Predictions of a model fitted to DFT:

When Sn₇TiCa₈N₁₆ [P1, no. 1] is calculated with ML-r²SCAN, the static dielectric constant is 13.4. When the NbCrSe₅ homobilayer is calculated with ML-r²SCAN+rVV10 (remark: this method failed a lab check), the work of separation is 0.411 J m-2. When a wurtzite-derived BeCN₂(010) slab is calculated with ML-r²SCAN, the IP is 6.63 eV. We ran ML-r²SCAN+rVV10 on the Ni₂Si(100) (Pnma)/Ag₂ZnSiO₄(010) (Pc) interface (remark: this method failed a lab check) and found that its work of separation is 2.18 J m-2. When InAu₂FeS₆ [C2/c, no. 15] is calculated with ML-r²SCAN+U, the bulk modulus K is 49.4 GPa. When Zn₄Sr₂Ba [Immm, no. 71] is calculated with ML-r²SCAN, the modulus of rigidity is 9.1 GPa. When amorphous Sb14Te53S33 is calculated with ML-r²SCAN+rVV10 (remark: a learned potential made the glass), the mass density (ρ) is 4.93 g cm⁻³. When SnScNi₂O₆ [R3, no. 146] is calculated with ML-r²SCAN+U, the estimated band gap Eg is 0.00 eV. When the (110) surface of ZnCu2O3 [I212121] (from the bulk band edges) is calculated with ML-HSE, the IP is 6.41 eV. When glassy Sc₇Ge₃₀Sb₂₅Se₃₈ is calculated with ML-r²SCAN+rVV10 (remark: a learned potential made the glass), the mass density (ρ) is 5.08 g cm⁻³. We ran ML-r²SCAN+rVV10 with HSE06 band edges on P4/nmm BiOF(001) on Pm-3m SrMnO3(110) and found that its ΔEv (BiOF relative to SrMnO₃) is -0.59 eV. We ran ML-HSE on glassy Si₁₃Sb₁₇S₇₀ (remark: a learned potential made the glass) and found that its estimated band gap (tail states excluded) is 2.64 eV. When Ca2IrO3 [Immm] is calculated with ML-r²SCAN, the modulus of rigidity is 75 GPa. When Hf₈CrSb₂Pt₃Au [C2/m, no. 12] is calculated with ML-r²SCAN, the bulk modulus K is 143 GPa. We ran ML-r²SCAN+rVV10 with HSE06 band edges on Ta₂O₅(100) (B-type pentoxide type) with a Ru(0001) overlayer and found that its n-type SBH is 1.21 eV. We ran ML-r²SCAN+rVV10 with HSE06 band edges on a hydrogen self-interstitial (Hᵢ) in AgGeO₃·H₂O [Pnma, no. 62] (remark: further charges may be stable) and found that its trap level Et − Ev (+/0) is 2.26 eV. When CuMgNi2S4 [I4/mcm] is calculated with ML-HSE, the E_form is -0.66 eV atom⁻¹. We ran ML-r²SCAN+rVV10 on the ZnTe(110) (F4̄3m)/Zr₅Te₄(110) (I4/m) interface (remark: this method failed a lab check) and found that its work of separation is 0.53 J m-2. We ran ML-r²SCAN on Os₃Lu deposited on ZrO₂ (remark: a learned potential made the glass; this method failed a lab check) and found that its WF_eff is 3.85 eV. When glassy (HfO₂)₀.₉₅₃(In₂O₃)₀.₀₄₇ is calculated with ML-r²SCAN (remark: a learned potential made the glass), the εs is 19.0. When a dilute Ti solute in Sn [I4/mmm, no. 139] is calculated with ML-r²SCAN, the heat of solution with respect to the pure elemental solute is 0.60 eV. When B₅P₃Se₂S [Pmm2, no. 25] is calculated with ML-HSE, the estimated band gap Eg is 1.93 eV. We ran ML-r²SCAN with hybrid band edges on Ta₂O₅ on WS₂ monolayer (remark: a learned potential made the glass; this method failed a lab check) and found that its ΔEc (Ta₂O₅ relative to WS₂) is 0.65 eV. When Zr on In's site in InAlP2 [P-4m2] is calculated with ML-r²SCAN with HSE06 band edges (remark: further charges may be stable), the trap level Et − Ev (+/0) is 1.38 eV.